Estimates, from a fitted model

Table. ML-estimated enthalpy of formation ΔH_f [eV/atom].
Hf₂N₂O (Cmc2₁, #36) is -2.4
LaBiI2S2 is -1.2
V₂C₂O₇ is -2.0
Nd₂O₂Ti₂ is -2.1
Na₃GaO₃ (Cc, #9) is -2.0
NbSn₃Sb₅ is -0.16
Ca₂S is -1.6
Li₂CuSi₄O₁₀ is -2.8
Cs₄RbAl₂HF₁₂ is -3.3
TeFeO₄ is -1.4
Ag₀.₄₇₅Rb₀.₀₂₅SrO₂ is -2.0
Tb₈Be₃Bi₃Sb₆ is -0.9
TmFeSi₂ is -0.65
Pr₅Fe₄ (Pnma, #62) is -0.01
SrAl₂S₄ (Fd3̄m, #227) is -1.7
Sn₀.₀₂₉₉Pb₀.₉₆₆₁S₀.₉₆₆I₀.₀₃₈ is -0.50
TmP2Rh3 is -1.1
CeSn2O6 is -2.5
RuMg₂ is -0.10
Na₈SiSe₆ is -1.2
SbIr is -0.33
Rb₄Te₃Sb₂F₂₂ is -2.4
Cd₃W is 0.26
Mg₂B is -0.09